Output of a DFT surrogate for possibly hypothetical materials:

According to ML-DFT (r2SCAN), La4CoGe (P-6m2) has a Curie–Weiss θ of 19 K.